Crystal  Symmetry  System  Theory  Surface energy per unit area [J/m²]
Os2TiAl  Fm-3m  (110) surface  ML-r2SCAN  2.8